Machine-learning estimates, not calculations

surrogate r2SCAN+rVV10 gives Pd(111) [Fm$\bar{3}$m]/InF$_{3}$(0001) [R$\bar{3}$c] (remark: this method failed a lab check: work of separation) a work of separation W$_{sep}$ of 0.8 J m-2.
surrogate r2SCAN+rVV10 predicts that ZrO$_{2}$(101) [P4$_{2}$/nmc]/ScPtSb(110) [F$\bar{4}$3m] has a work of separation W$_{sep}$ of 1.5 J m-2.